Surrogate-model predictions

[estimated HSE06] monoclinic HfO2, bromine dopant on an oxygen site next to nitrogen in an interstitial position: binding energy (positive if they attract) (Br_O(+1) + N_i(+3) → Br_O–N_i(+4)) = -0.05 eV
[surrogate HSE06] β-Si3N4 (P63/m), Ga on Si's site next to a vacancy of N: binding energy (positive if they attract) (Fermi level at the valence band's top) = 2.07 eV
[surrogate HSE06] InP, tantalum dopant on an indium site next to oxygen in an interstitial position: binding energy (positive if they attract) (Ta_In(+2) + O_i(0) → Ta_In–O_i(+2)) = 0.3 eV
[estimated HSE06] GaN, fluorine dopant on a nitrogen site next to a titanium dopant on a gallium site: binding energy (positive if they attract) (F_N(+2) + Ti_Ga(0) → F_N–Ti_Ga(+2)) = 0.3 eV
[ML-HSE06] cuprite Cu2O, tin dopant on a copper site next to a zirconium dopant on a copper site: binding energy (positive if they attract) (Sn_Cu(0) + Zr_Cu(+1) → Sn_Cu–Zr_Cu(+1)) = 0.3 eV
[estimated HSE06] MgO (Fm-3m), Fe on Mg's site next to Ge on Mg's site: binding energy (positive if they attract) (Fermi level at mid-gap) = 0.08 eV
[ML-HSE06] GaAs, aluminum dopant on a gallium site next to a copper dopant on a gallium site: binding energy (positive if they attract) (between neutral defects) = 0 eV
[ML-predicted HSE06] rutile SnO2 (P42/mnm), Be on Sn's site next to N on O's site: binding energy (positive if they attract) (Fermi level at mid-gap) = 2.15 eV
[ML-HSE06] α-Al2O3 (R-3c), Hf on Al's site next to Li on Al's site: binding energy (positive if they attract) (between neutral defects) = 6.54 eV
[estimated HSE06] α-quartz SiO2, carbon dopant on a silicon site next to a silicon-on-oxygen antisite defect: binding energy (positive if they attract) (Fermi level at the valence band's top) = 3.3 eV
[surrogate HSE06] A-type La2O3, strontium dopant on a lanthanum site next to copper in an interstitial position: binding energy (positive if they attract) (Sr_La(-1) + Cu_i(+2) → Sr_La–Cu_i(+1)) = 0.48 eV
[surrogate HSE06] tungstenite (WS2) (P63/mmc), zinc dopant on a tungsten site next to a missing sulfur atom: binding energy (positive if they attract) (Fermi level at the conduction band's bottom) = -0.07 eV
[surrogate HSE06] AlN, iron dopant on an aluminum site next to a sulfur dopant on a nitrogen site: binding energy (positive if they attract) (Fe_Al(0) + S_N(+1) → Fe_Al–S_N(+1)) = 0.25 eV
[ML-estimated HSE06] alpha-SnO (P4/nmm), zirconium dopant on a tin site next to a missing tin atom: binding energy (positive if they attract) (Zr_Sn(0) + v_Sn(-2) + h⁺ → Zr_Sn–v_Sn(-1)) = 0.27 eV
[ML-estimated HSE06] zinc-blende GaP (F-43m), Sc on Ga's site next to a vacancy of Ga: binding energy (positive if they attract) (Sc_Ga(0) + v_Ga(-1) → Sc_Ga–v_Ga(-1)) = 0.23 eV
[ML-HSE06] β-Ga2O3, silicon dopant on an oxygen site next to a tin dopant on a gallium site: binding energy (positive if they attract) (Si_O(0) + Sn_Ga(+1) → Si_O–Sn_Ga(+1)) = 0.23 eV
[ML-estimated HSE06] β-SiC, chlorine dopant on a carbon site next to nickel in an interstitial position: binding energy (positive if they attract) (Cl_C(+2) + Ni_i(0) → Cl_C–Ni_i(+2)) = 0.31 eV
[surrogate HSE06] h-BN (P63/mmc), Ga on B's site next to interstitial Mn: binding energy (positive if they attract) (Ga_B(0) + Mn_i(0) → Ga_B–Mn_i(0)) = 1.99 eV
[surrogate HSE06] Ge, substitutional beryllium next to substitutional tellurium: binding energy (positive if they attract) (Fermi level at mid-gap) = 1.35 eV
[ML-estimated HSE06] C (Fd-3m), substitutional boron next to nitrogen in an interstitial position: binding energy (positive if they attract) (B_C(-1) + N_i(+1) + h⁺ → B_C–N_i(+1)) = 2.15 eV
[surrogate HSE06] 2H-WSe2, hafnium dopant on a tungsten site next to a missing selenium atom: binding energy (positive if they attract) (between neutral defects) = 0.44 eV
[estimated HSE06] anatase (TiO2), nitrogen dopant on an oxygen site next to sodium in an interstitial position: binding energy (positive if they attract) (N_O(-1) + Na_i(+1) → N_O–Na_i(0)) = 0.06 eV
[ML-estimated HSE06] Si, cobalt in an interstitial position next to chromium in an interstitial position: binding energy (positive if they attract) (Co_i(0) + Cr_i(0) → Co_i–Cr_i(0)) = 0.58 eV
[ML-HSE06] HfZrO4 (Pc), zinc dopant on a zirconium site next to a native oxygen interstitial, an ordered alloy: binding energy (positive if they attract) (Zn_Zr(0) + O_i(+2) → Zn_Zr–O_i(+2)) = 1.41 eV